Formula	Functional	Remark	Hole barrier from the first layer into the second [eV]
β-Al1.25In0.5Ga0.25O3/β-Al0.75In0.5Ga0.75O3 on β-Ga2O3(010)	an ML model of a dielectric-dependent hybrid + spin-orbit coupling	this method failed a lab check	-0.2